Calculated results with some random noise added

- monoclinic hafnium(IV) oxide, aluminum substitutional on hafnium neighboring interstitial fluorine: approximate DFT-HSE06 (remark: Al_Hf–F_i can rearrange into a lower defect; F_i can rearrange into a lower defect) E<sub>b</sub> (Al<sub>Hf</sub> (q = -1) + F<sub>i</sub> (q = -1) → (Al<sub>Hf</sub>-F<sub>i</sub>) (q = -2), positive if bound) 0.21 eV
- GaN (gallium mononitride), cadmium substitutional on gallium neighboring an indium substitutional on gallium: approximate DFT-HSE06 (+/0) level's depth below the conduction band minimum 3.13 eV